ML estimates:

When a neutral indium monovacancy in Ca3InN3 (No. 176) (In-rich) is calculated with ML-r2SCAN, the formation energy is 3.3 eV.
When CuAs2S6 (11-20) (No. 146) is calculated with ML-r²SCAN+rVV10, the E_surf is 0.3 J/m².
When C2/m As2Te3(100)/Amm2 BaTiO3(010) is calculated with ML-r²SCAN+rVV10 with HSE06 band edges, the ΔE_v (film relative to the substrate) is 2.1 eV.
We ran ML-r2SCAN on a neutral aluminum monovacancy in AlTi3As2 (No. 194) (Al-rich) and found that its formation energy is 2.3 eV.
We ran ML-r2SCAN on Na2Pd(CN)4Cl2 (No. 14) and found that its estimated E_gap is 2.6 eV.
We ran ML-r2SCAN on Na3Ho4TiTe6Se2 (No. 156) and found that its formation enthalpy is -1.6 eV/atom.
We ran ML-r²SCAN+rVV10 with HSE06 band edges on the Ni(111)/ML SnSe contact (remark: this method failed a lab check) and found that its E_c − E_F at the interface is 0.6 eV.
We ran ML-r2SCAN on Ti2VGe2 (No. 127) and found that its estimated E_gap is 0.0 eV.
We ran ML-r2SCAN on LiTiGe (No. 139) and found that its formation enthalpy is -0.5 eV/atom.
We ran ML-PBEsol on Ni4In (No. 139) and found that its G-modulus is 67 GPa.
We ran ML-r2SCAN on Zr2ZnGe2 (No. 12) and found that its intraband plasma frequency is 2.1 eV.
When Mo2Fe3Ni (30-31) (No. 194) is calculated with ML-RPBE, the adsorption energy of atomic nitrogen at the GGA-RPBE level is -1.4 eV.
We ran ML-r2SCAN on SrAl2SiO6 (Fdd2) and found that its G-modulus is 52 GPa.
When Ta3Al2 (P4132) is calculated with ML-r2SCAN, the intraband plasma frequency is 2.4 eV.
When TiN(001) on top of V-ended SrVO3(001) is calculated with ML-r²SCAN+rVV10 (remark: this method failed a lab check), the work of separation is 2.1 J/m².
When a film of a-Hf0.9Si0.1O1.45N0.36 on ML MoS2 is calculated with ML-r²SCAN with hybrid band edges (remark: a learned potential made the glass; this method failed a lab check), the CBO (insulator minus the semiconductor) is 2.1 eV.
We ran ML-r²SCAN+rVV10 on AgMg(110) on top of NaF(001) (remark: this method failed a lab check) and found that its work of separation is 0.4 J/m².
We ran ML-HSE06 on a neutral O vacancy in Mg2ZnW2TeO12 (P2/c) (O-rich) and found that its formation energy is 2.3 eV.
We ran ML-r2SCAN on VHoO2 (No. 194) (temperature: 300) and found that its directionally averaged lattice thermal conductivity κ_l at room temperature for a monoisotopic composition (Peierls–Boltzmann equation, r2SCAN) is 20 W/(m K).
When LaNiIn (10-10) (No. 189) is calculated with ML-r2SCAN, the E_surf is 1.1 J/m².
When a-Si0.55Al0.27Ta0.18O1.955 is calculated with ML-r2SCAN (remark: a learned potential made the glass), the estimated E_g (with band tails) is 3.8 eV.
When Sr9Cu4Ag7Ge3 (P-6m2) is calculated with ML-r2SCAN, the intraband plasma frequency is 2.7 eV.
When P4_2/mnm GeO2(110) grown on F-43m HfPdSn(100) is calculated with ML-r²SCAN+rVV10 (remark: this method failed a lab check), the work of separation is 1.7 J/m².
We ran ML-r²SCAN+rVV10 with HSE06 band edges on P-1 CaGe2O5(100)/P2_1/c La2SiO5(100) and found that its ΔE_v (film relative to the substrate) is -0.8 eV.